Estimates, from a fitted model

Columns: ML-estimated volume per atom [Å³]; ML-estimated tensile modulus [GPa]; ML-estimated formation enthalpy [eV/atom]
AsC24Cl4N2ReS2 | 18.0 17 0.25
AgNa2CuO2 | 16.4 49 -1.04
CaZr₃N | 20 150 -0.84
H₄C₃N₄Cl₂O (P2₁, no. 4) | 12.1 15 -0.07
CaGe2Pt2 | 18.4 68 -0.79
KPAuO₄F | 15.4 41 -1.88
Ga₂Ni | 14.8 120 -0.34
TiMn | 14.0 160 -0.27
CuH₆BrAs₂ | 14.4 23 -0.12
Ba₆Na₂Ta₂P₂O₁₇ | 14.7 120 -3.16
TbNiN₄Ge₂ | 12.2 200 -0.59
FeSiSe₃ | 22 50 -0.52
Sr₁₇Zr₄Dy₁₆Zn₈O₅₇ (I4/m, no. 87) | 14.1 160 -3.33
CoSi₄N₆ | 10.5 310 -1.11
SrH₈C₂S₂N₂O₄ | 12.3 22 -0.94
ZnGe₃Ir₄ | 14.8 170 -0.31
Cu₂O₃ | 10.0 140 -0.48
Ga₂C₃N₆ | 13.9 63 -0.01
PbC₂Te₂O₆F₆ | 14.3 34 -1.65
RbAlI4 | 45 11 -1.17
LiCaBeGe₂O₆F | 11.7 100 -2.64
K₂AgRhF₆ | 15.7 44 -2.22
ZrGa2S5 (Pnma) | 22 63 -1.26
KSm₂Te₅Ag₃ (Cmcm, no. 63) | 30 44 -0.99